Estimates, from a fitted model

# ML-estimated band gap [electronvolts]; ML-estimated high-frequency permittivity; ML-estimated thermal conductivity κ [W/(m K)]; ML-estimated Debye characteristic temperature [kelvin]; ML-estimated Young's modulus [GPa]
In0.7Ga0.3Te2Cu (I-42d, no. 122): 1.07 10 3.34 203 56
SrSbO2(NO3): 3.28 3.0 1.99 318 65
Ca4Bi2I3: 1.12 6.8 1.02 165 35.9
AsZn2YO6: 4.23 3.4 3.16 446 138
NaGd0.4Nd0.6S2: 3.48 5.1 1.97 289 69
Ba3BClO4: 4.99 3.2 1.48 257 64
Zn1.03Te2.8Sn0.99Cu1.99Se1.2 (I-4, no. 82): 0.80 11 2.45 226 60
Pb0.996S0.488O0.488I0.028: 1.46 9 1.13 157 46.4
K3B6FO10 (R3m, no. 160): 6.89 2.2 2.06 488 74
CsPbI0.53Br2.47: 2.28 4.3 0.242 116 18.8
Mg5Sn2O8F2: 5.05 3.0 7.2 576 195
Ba0.5Fe0.5BiClO2: 2.01 4.5 1.07 218 59
CsLaZrGe3S10: 2.65 5.3 0.70 244 45.9
ZrCu2TeIrO8: 1.22 6.3 2.26 376 147
CdBIO2: 3.61 3.7 2.04 212 46.0
Na0.97Rb0.03BiSeTe: 0.42 12 0.56 185 44.5
Ca0.98Eu0.02Cl2: 7.11 2.6 2.54 266 33.3
O3TmY: 5.88 3.7 4.09 447 195
RbPO2: 5.47 2.5 1.74 242 30.7
Zn4P2Br3: 2.52 5.5 1.54 224 52
Al1.9Fe0.1O3: 4.67 3.1 13.8 905 333
Ag3TaSe4: 2.26 5.3 0.97 141 25.5
Cu4CdS3: 1.48 9 0.94 238 62
Zn5Tl3O9F: 2.19 4.8 3.25 296 100